Estimated by a model fitted to DFT

We ran surrogate r²SCAN+rVV10 on the cubic FeNi₃ (111)/γ′-Cu₃Al (001) interface and found that its work per unit area to separate the interface into two free surfaces is 4 J m-2.
We ran surrogate r²SCAN+rVV10 on Sc(0001) on TiSi2(001) (C49 structure) (remark: this method has passed no lab check, and failed one on pairs that react) and found that its reversible work per unit area to separate the interface into two free surfaces is 3.5 J m-2.